Rough figures, taken from calculations and perturbed at random

ferroelectric orthorhombic HfO2, H_i-O_i complex by approximate HSE06 => transition level above valence band (+1/-1) 2.33 eV
wurtzite GaN [P63mc], nearest-neighbor pair of the Ga vacancy and a Cd atom occupying a Ga site by approximate HSE06 (remark: Cd_Ga–v_Ga(0) can rearrange into a lower defect; the host may rearrange around Cd_Ga–v_Ga(0); Cd_Ga–v_Ga can rearrange into a lower defect) => position of the 0/-2 level above the VBM 1.7 eV